ML-r2SCAN gives orthorhombic Cd₂(CO₃)F₂ [No. 60] an elastic anisotropy (universal index) of 0.50. ML-r2SCAN predicts that Sc4SiS2 [Cmcm] has an elastic anisotropy (universal index) of 0.66. ML-r2SCAN predicts that Ti3Zr2Pt [Cmmm] has an elastic anisotropy (universal index) of 0.40. ML-r2SCAN predicts that tetragonal MgNiAl₃ [No. 107] has an elastic anisotropy (universal index) of 0.68. ML-r2SCAN gives rhombohedral Sr₂Ir₄InZn₃ [No. 160] an elastic anisotropy (universal index) of 0.49. ML-r2SCAN gives monoclinic Zr₄AlNi₂Ir₂Au [No. 6] an elastic anisotropy (universal index) of 1.06. ML-r2SCAN predicts that orthorhombic MgScCu₃ [No. 63] has an elastic anisotropy (universal index) of 1.63. ML-r2SCAN predicts that tetragonal Rh₇SnSi₂ [No. 139] has an elastic anisotropy (universal index) of 0.37. ML-r2SCAN gives monoclinic MoRhIn [No. 6] an elastic anisotropy (universal index) of 0.74. ML-r2SCAN gives hexagonal Sr₅In₆ [No. 187] an elastic anisotropy (universal index) of 0.31. ML-r2SCAN predicts that orthorhombic Hf₂Mo₂VB₆ [No. 65] has an elastic anisotropy (universal index) of 0.094. ML-r2SCAN gives orthorhombic TiCoIn [No. 74] an elastic anisotropy (universal index) of 0.51.